Machine-learning estimates, not calculations

tetragonal TiAl3(112)/A15 Nb3Au(110) interface | estimated r2SCAN+rVV10 | work of separation: 3.65 J/m²